Output of a DFT surrogate for known or invented materials (not simulated directly).

Within ML-r2SCAN and r2SCAN+rVV10, LaAsS₄ in P1̄, triclinic is found to have a max. polar LO freq. of 459 cm⁻¹.
Within ML-r2SCAN, Sr₇Br₂F₁₂ in P6̄, hexagonal is found to have a max. polar LO freq. of 394 cm⁻¹.
Within ML-r2SCAN+rVV10 and r2SCAN, Rb₂BeCl₄ in Pnma, orthorhombic is found to have a max. polar LO freq. of 625 cm⁻¹.
Within ML-r2SCAN and r2SCAN+rVV10, Cs2WS4 in Pnma is found to have a max. polar LO freq. of 486 cm⁻¹.
C7H5CuO5Se in P-1 was studied in ML-r2SCAN+rVV10 and r2SCAN, where its max. polar LO freq. equals 3365 cm⁻¹.
Cu₂CoSnTe₄ in I4̄2m, tetragonal was studied in ML-r2SCAN and r2SCAN+rVV10, where its max. polar LO freq. equals 215 cm⁻¹.
Within ML-r2SCAN+U and HSE06, Na₂Li₃V₂NiF₁₃ in Imma, orthorhombic is found to have a max. polar LO freq. of 669 cm⁻¹.
RbLuMnSe₃ in Cmcm, orthorhombic was studied in ML-r2SCAN+rVV10 and HSE06, where its max. polar LO freq. equals 260 cm⁻¹.